Estimated by a model fitted to DFT

Within estimated r2SCAN, diffusing W interstitials in charge state 0 in Y3Al5O12 (space group Ia-3d) (garnet) is found to have a migration barrier of 1.26 eV.
Interstitial N atoms with charge -3 in Ga2O3 (space group C2/m) (β-phase) was studied in ML-estimated r2SCAN, where its migration barrier equals 1.46 eV.
Within ML-predicted r2SCAN, Be on the Rh site paired with a Rh vacancy in Rh (space group Fm-3m) (fcc) is found to have a migration energy of 1.27 eV.
Within ML-HSE06, the interstitial Mo atom [+1] in α-Al2O3 is found to have a migration barrier of 2.76 eV.
The Fe interstitial in the +2 charge state in HfO2 (monoclinic) was studied in ML-predicted r2SCAN, where its migration energy equals 3.41 eV.
The +1 state of W interstitial in Cu2O (cuprite) was studied in ML-estimated HSE06, where its energy barrier for diffusion (excluding formation) equals 0.91 eV.
Within ML-predicted r2SCAN, interstitial As in charge state -1 in Sc2O3 (space group Ia-3) (bixbyite) is found to have a rate-limiting migration barrier of 1.27 eV.
Within surrogate r2SCAN, the Si interstitial with charge +2 in AlAs (space group F-43m) (zinc-blende) is found to have a migration barrier of 1.05 eV.